Within ML-HSE06, Ba1 O6 Pd1 Pt1 in P312, no. 149 is found to have a high-frequency dielectric constant ε∞ of 8.5. the PbTiO₃–LaₓY₁₋ₓScO₃ (x = 0.5) heterointerface (substrate: K₀.₅Ag₀.₅Ta₀.₇₅Sb₀.₂₅O₃(001)) was studied in an ML model of a dielectric-dependent hybrid + spin-orbit coupling (remark: this method failed a lab check), where its ΔEv (PbTiO₃ relative to La₀.₅Y₀.₅ScO₃) equals 1.09 eV. Within ML-r2SCAN, Ca1 Mg2 O6 W1 in R3, no. 146 is found to have a high-frequency dielectric constant ε∞ of 3.84. As2 O7 Pd1 Sr1 in P2₁/c, no. 14 was studied in ML-r²SCAN+U, where its E_form equals -1.72 eV/atom. A dilute Mg solute in Bi in R-3m was studied in ML-r²SCAN+rVV10, where its impurity solution energy relative to its pure element equals 0.38 eV. Within ML-r²SCAN+rVV10 with HSE06 band edges, single-layer BiOCl on an Ir (110) electrode (remark: this method failed a lab check) is found to have a ΦBn of -0.23 eV. IrSi₃ deposited on amorphous Al₂O₃, with 4.5 interfacial O atoms per nm² was studied in ML-r2SCAN (remark: a learned potential made the glass), where its unrelaxed work of separation equals 2.56 J/m^2. Ca1 K2 O6 Pu1 in Fm-3m, no. 225 was studied in ML-HSE06, where its predicted energy gap equals 2.34 eV. Within ML-r²SCAN+rVV10, a (010)-oriented Bi1 F5 Sn1 surface in Pc, no. 7 is found to have an ionization potential (IP) of 6.78 eV. A P vacancy in As1 P1 Sn1 Zn1 in Cc, no. 9 was studied in ML-HSE06 (remark: further charges may be stable), where its trap level Et − Ev (−/0) equals 0.73 eV. Within ML-r²SCAN+rVV10, the (100) surface of Li2In2TeS3 in C2 is found to have a surface energy per unit area of 0.65 J/m^2. Within ML-HSE06 + spin-orbit coupling, the InₓGa₁₋ₓP (x = 0.8125)–InAs₁₋ₓPₓ (x = 0.9375) heterointerface (substrate: In₀.₅Al₀.₅As(001)) (remark: this method failed a lab check) is found to have a ΔEc (InAs₀.₀₆₂₅P₀.₉₃₇₅ relative to In₀.₈₁₂₅Ga₀.₁₈₇₅P) of -0.07 eV. Nb2 O5 in P2₁/m, no. 11 was studied in ML-r²SCAN+rVV10, where its bulk modulus K equals 79 GPa. Within ML-r²SCAN+rVV10, C₁₂H₈ZnCl₂Br₄O in P2₁, no. 4 is found to have an E_form of -0.16 eV/atom. Ir4 O5 in P6₁22, no. 178 was studied in ML-r2SCAN, where its E_form equals -0.48 eV/atom. Within ML-r²SCAN with HSE06 band edges, Sn-site Co in N2 Sn1 Zn1 in Pna2₁, no. 33 (remark: further charges may be stable) is found to have a trap level Et − Ev (−/0) of 1.09 eV. The (001) surface of PtSnSe4 in P4122 was studied in ML-r²SCAN+rVV10, where its surface energy per unit area equals 0.45 J/m^2. amorphous Ge59Se41 was studied in ML-r²SCAN+D3 (remark: a learned potential made the glass), where its ΔEf equals -0.06 eV/atom. Within ML-r2SCAN, Cr3 Er1 Zn1 in Pnma, no. 62 is found to have a plasma energy ħω_p of 1.99 eV. Cu-site Mg in Cu1 Ge1 In1 Se4 in I-4, no. 82 (in the growth that favours it most) was studied in ML-r²SCAN+rVV10 with HSE06 band edges (remark: further charges may be stable), where its formation energy for EF in the middle of the band gap equals 0.44 eV. single-layer SnSe₂ on a Fe (110) electrode was studied in ML-r²SCAN+rVV10 with HSE06 band edges (remark: this method failed a lab check), where its ΦBn equals 0.38 eV. Within ML-r²SCAN+rVV10, NbGa₃ (001) deposited on hexagonal CdS (10-10) (remark: this method failed a lab check) is found to have an ideal work of separation (W_sep) of 1.18 J/m^2. An isolated Zn impurity in ω-Hf was studied in ML-r2SCAN, where its impurity solution energy relative to its pure element equals 0.07 eV. a-W₀.₉₃Ti₀.₀₇O₂.₉₃ was studied in ML-r²SCAN+rVV10 (remark: a learned potential made the glass), where its mass density (ρ) equals 5.29 g/cm^3. Within an ML model of the study of adsorption in HSE06+D4 (starting from r²SCAN's structures), a (100)-oriented Al1 C2 U2 surface in I4/mmm, no. 139 is found to have a HSE06+D4 adsorption energy of hydrogen of -0.82 eV. Within ML-r²SCAN+rVV10, Cr1 O6 Rh1 Sn1 in P4₂nm, no. 102 is found to have a predicted energy gap of 0.00 eV. Within ML-r2SCAN, Fe2 Ge1 in I4₁/amd, no. 141 (remark: without LO-TO splitting) is found to have a maximum zone-center phonon frequency (no LO-TO splitting) of 294 cm⁻¹. Within ML-RPBE, a (2-1-14)-oriented C5 Ir6 surface in P3₁12, no. 151 is found to have an E_ads(O) from RPBE of 0.18 eV. Within ML-r²SCAN+rVV10 with HSE06 band edges, the Sn-terminated SrSnO₃ (010) (orthorhombic perovskite structure)–CuAu (101) interface is found to have a ΦBn of 1.20 eV. Within ML-r²SCAN+rVV10 with HSE06 band edges, Ti-site Al in Ca2 O8 Ti3 in C2/m, no. 12 (in the growth that favours it most) (remark: further charges may be stable) is found to have a formation energy for EF in the middle of the band gap of 0.60 eV. Rh on O's site in Sn3O4 in P21/c was studied in ML-HSE06 (remark: further charges may be stable), where its trap level Et − Ev (−/0) equals 1.29 eV. Within ML-r²SCAN+rVV10, a-Ge₅Sb₄₀Te₅₅ (remark: a learned potential made the glass) is found to have an energy of formation of 0.03 eV/atom.